Approximate values from a learned model (not first-principles results).

Within ML-r2SCAN+rVV10, amorphous Al63Si29Hf8 oxynitride with 47% N (remark: a learned potential made the glass) is found to have a Young's modulus of 183 GPa.
Within ML-r2SCAN+rVV10, amorphous Nb2O5-ZrO2-HfO2 (26.2 mol% HfO2 and 25 mol% Nb2O5, balance ZrO2) (remark: a learned potential made the glass) is found to have a Young's modulus of 112 GPa.
Within ML-r2SCAN+rVV10, amorphous Sb12In13S67Se8 (remark: a learned potential made the glass) is found to have a Young's modulus of 21.4 GPa.
Within ML-r2SCAN+rVV10, amorphous As17Hf30Si53 (remark: a learned potential made the glass) is found to have a Young's modulus of 111 GPa.
amorphous Hf9Se60Te31 was studied in ML-r2SCAN+rVV10 (remark: a learned potential made the glass), where its Young's modulus equals 18.5 GPa.
Within ML-r2SCAN+rVV10, amorphous Ni43In43Zr14 oxide (remark: a learned potential made the glass) is found to have a Young's modulus of 109 GPa.
Within ML-r2SCAN+rVV10, amorphous SiO2-CaO-Al2O3 (24.5 mol% CaO and 6.4 mol% Al2O3, balance SiO2) (remark: a learned potential made the glass) is found to have a Young's modulus of 70 GPa.
amorphous Y0.9As0.1 was studied in ML-r2SCAN+rVV10 (remark: a learned potential made the glass), where its Young's modulus equals 44.0 GPa.
Within ML-r2SCAN+rVV10, amorphous As22S78 (remark: a learned potential made the glass) is found to have a Young's modulus of 11.3 GPa.
Within ML-r2SCAN+rVV10, amorphous Nb2O5-SiO2-ZrO2 (29.7 mol% SiO2 and 14.1 mol% ZrO2, balance Nb2O5) (remark: a learned potential made the glass) is found to have a Young's modulus of 67 GPa.
amorphous As25Ga7Se68 was studied in ML-r2SCAN+rVV10 (remark: a learned potential made the glass), where its Young's modulus equals 16.2 GPa.
Within ML-r2SCAN+rVV10, amorphous As10La6Se84 (remark: a learned potential made the glass) is found to have a Young's modulus of 14.5 GPa.
Within ML-r2SCAN+rVV10, amorphous Bi58P27Mg15 oxide (remark: a learned potential made the glass) is found to have a Young's modulus of 52.3 GPa.
amorphous Al19Ge25Sn14Te42 was studied in ML-r2SCAN+rVV10 (remark: a learned potential made the glass), where its Young's modulus equals 37.1 GPa.
Within ML-r2SCAN+rVV10, amorphous SiO2-ZrO2-CaO (25 mol% ZrO2 and 19 mol% CaO, balance SiO2) (remark: a learned potential made the glass) is found to have a Young's modulus of 78 GPa.
Within ML-r2SCAN+rVV10, amorphous SiO2-Ta2O5-TiO2-ZrO2 (24.2 mol% Ta2O5, 13.7 mol% TiO2 and 12.4 mol% ZrO2, balance SiO2) (remark: a learned potential made the glass) is found to have a Young's modulus of 78 GPa.
amorphous B2O3-SiO2-In2O3 (40 mol% B2O3 and 13.8 mol% In2O3, balance SiO2) was studied in ML-r2SCAN+rVV10 (remark: a learned potential made the glass), where its Young's modulus equals 48.9 GPa.
amorphous Ga37Sn29Zn19In15 oxide was studied in ML-r2SCAN+rVV10 (remark: a learned potential made the glass), where its Young's modulus equals 116 GPa.
amorphous SiO2-SrO-CaO (24 mol% SrO and 9 mol% CaO, balance SiO2) was studied in ML-r2SCAN+rVV10 (remark: a learned potential made the glass), where its Young's modulus equals 64 GPa.
amorphous As27Se12Te61 was studied in ML-r2SCAN+rVV10 (remark: a learned potential made the glass), where its Young's modulus equals 18.3 GPa.
Within ML-r2SCAN+rVV10, amorphous In0.46Ga0.39Zn0.15O1.425 (remark: a learned potential made the glass) is found to have a Young's modulus of 108 GPa.
Within ML-r2SCAN+rVV10, amorphous Ge9S30Sb54Te7 (remark: a learned potential made the glass) is found to have a Young's modulus of 26.1 GPa.
Within ML-r2SCAN+rVV10, amorphous Si0.93Ge0.07O2 (remark: a learned potential made the glass) is found to have a Young's modulus of 66 GPa.
amorphous SiO2-CaO (50 mol% CaO, balance SiO2) was studied in ML-r2SCAN+rVV10 (remark: a learned potential made the glass), where its Young's modulus equals 72 GPa.